Estimated by a model fitted to DFT

Crystal  Symmetry  Case  Functional  Result
sapphire (Al2O3)  -  Zn_Al substitutional defect immediately neighbouring an interstitial Mn atom  ML-HSE06  complex binding energy, Zn_Al(-1) + Mn_i(+1) → Zn_Al–Mn_i(0) 0.78 eV
c-Si  -  Se occupying one Si site next to the Na_i defect  ML-estimated HSE06  binding energy of the +2 complex -0.21 eV
wurtzite GaN  -  Na on Ga's site next to P on N's site  ML-HSE06  fixed-charge binding energy for Na_Ga(+1) + P_N(+1) → Na_Ga–P_N(+2) 2.74 eV
HfZrO4  Pc  nearest-neighbor pair of a C_i interstitial and a Zn_Hf substitution, an ordered alloy  surrogate HSE06  fixed-charge binding energy for Zn_Hf(-2) + C_i(-2) → Zn_Hf–C_i(-4) -0.02 eV